trigonal SnS2(0001) on top of cubic KCl(100) / ML-r2SCAN+rVV10 (remark: this method failed a lab check) / work of separation 0.19 J/m²
cubic SnTe(110) on top of cubic SrZrO3(100) / ML-r2SCAN+rVV10 (remark: this method failed a lab check) / work of separation 0.65 J/m²
Fm-3m YH2(111) on Pnma NiSi(001), fit 2 / ML-r2SCAN+rVV10 (remark: this method failed a lab check) / work of separation 2.23 J/m²
cubic Pd3Sn(100) on top of delafossite PtCoO2(0001), fit 3 / ML-r2SCAN+rVV10 (remark: this method failed a lab check) / work of separation 4.88 J/m²
pyrite-type RuSe2(100) on top of cubic BaSnO3(110), fit 2 / ML-r2SCAN+rVV10 (remark: this method failed a lab check) / work of separation 1.23 J/m²
Im-3m Cr(100) on F-43m InP(100) / ML-r2SCAN+rVV10 (remark: this method failed a lab check) / work of separation 2.51 J/m²
cubic TiN(100) on top of orthorhombic Sr2In2O5(100), fit 2 / ML-r2SCAN+rVV10 (remark: this method failed a lab check) / work of separation 2.03 J/m²
R-3m RbTbSe2(0001) on I41/amd ZrSiO4(100) / ML-r2SCAN+rVV10 (remark: this method failed a lab check) / work of separation 0.22 J/m²
orthorhombic Ni2Ge(001) on top of orthorhombic BaAu2P4(001) / ML-r2SCAN+rVV10 (remark: this method failed a lab check) / work of separation 2.44 J/m²
WC-type MoP(0001) on top of tetragonal Nb3Si(100) / ML-r2SCAN+rVV10 (remark: this method failed a lab check) / work of separation 5.01 J/m²
cubic Mg2Ge(111) on top of trigonal CaMg2N2(0001) / ML-r2SCAN+rVV10 (remark: this method failed a lab check) / work of separation 0.96 J/m²
orthorhombic CsCuO(100) on top of rock-salt MgO(100), fit 2 / ML-r2SCAN+rVV10 (remark: this method failed a lab check) / work of separation 0.45 J/m²
orthorhombic Co2Si(100) on top of cubic SiGe(110) / ML-r2SCAN+rVV10 (remark: this method failed a lab check) / work of separation 4.26 J/m²
cubic Nb3Sn(110) on top of fcc Cu(110), fit 2 / ML-r2SCAN+rVV10 (remark: this method failed a lab check) / work of separation 4.26 J/m²
β-Ta2N(0001) on top of cubic YB12(111) / ML-r2SCAN+rVV10 (remark: this method failed a lab check) / work of separation 6.96 J/m²
cubic ZrO2(110) on top of trigonal GeO2(10-10) / ML-r2SCAN+rVV10 (remark: this method failed a lab check) / work of separation 2.53 J/m²
P63/mmc Re(10-10) on R-3m NaTmS2(10-14) / ML-r2SCAN+rVV10 (remark: this method failed a lab check) / work of separation 1.63 J/m²
Fm-3m BaS(100) on P-4m2 HgCdTe2(100) [zincblende (110)] / ML-r2SCAN+rVV10 (remark: this method failed a lab check) / work of separation 0.39 J/m²
body-centered tetragonal In(101) on top of enargite Cu3AsS4(010) / ML-r2SCAN+rVV10 (remark: this method failed a lab check) / work of separation 0.84 J/m²
trigonal SnS2(0001) on top of antifluorite Be2C(111) / ML-r2SCAN+rVV10 (remark: this method failed a lab check) / work of separation 0.55 J/m²
NaCl-type HoS(100) on top of cubic Cu3TaSe4(110) / ML-r2SCAN+rVV10 (remark: this method failed a lab check) / work of separation 1.01 J/m²
Fm-3m SrO(100) on Pnma Ca2GeO4(010) / ML-r2SCAN+rVV10 (remark: this method failed a lab check) / work of separation 0.93 J/m²
cubic GaP(100) on top of fcc Rh(100), fit 3 / ML-r2SCAN+rVV10 (remark: this method failed a lab check) / work of separation 4.28 J/m²
hexagonal Hf3Al3C5(0001) on top of hexagonal Mg3BN3(10-10) / ML-r2SCAN+rVV10 (remark: this method failed a lab check) / work of separation 1.85 J/m²